Machine-learning estimates, not calculations

ordered Hf0.5Zr0.5O2 (Pc, No. 7), fluorine substitutional on oxygen next to a silicon substitutional on hafnium, alloy in an ordered configuration by ML-HSE06 (remark: shallow levels aren't counted) => (−3/−1) thermodynamic transition level above the valence band edge 5.24 eV
alpha-tin monoxide, beryllium substitutional on tin next to a silicon substitutional on tin by ML-predicted HSE06 (remark: shallow levels aren't counted) => (−1/0) thermodynamic transition level above the valence band edge 0.57 eV
β-gallium oxide, molybdenum substitutional on gallium next to hydrogen at an interstitial site by ML-predicted HSE06 (remark: shallow levels aren't counted) => (+1/+2) thermodynamic transition level above the valence band edge 2.72 eV
m-hafnium oxide, silver substitutional on hafnium next to a copper substitutional on hafnium by ML-predicted HSE06 (remark: shallow levels aren't counted) => (0/+1) thermodynamic transition level above the valence band edge 0.44 eV
zinc-blende indium phosphide, tin substitutional on indium next to sodium at an interstitial site by ML-estimated HSE06 (remark: shallow levels aren't counted) => (0/+2) thermodynamic transition level above the valence band edge 1.31 eV
bixbyite indium oxide, boron substitutional on indium next to a calcium substitutional on indium by ML-HSE06 (remark: shallow levels aren't counted) => (−1/0) thermodynamic transition level above the valence band edge 1.23 eV
monoclinic zirconia, strontium substitutional on zirconium next to an oxygen self-interstitial by ML-predicted HSE06 (remark: shallow levels aren't counted) => (−2/0) thermodynamic transition level above the valence band edge 1.72 eV
alpha-alumina (R-3c, No. 167), arsenic substitutional on aluminum next to an aluminum-site vacancy by ML-predicted HSE06 (remark: shallow levels aren't counted) => (−3/−1) thermodynamic transition level above the valence band edge 5.06 eV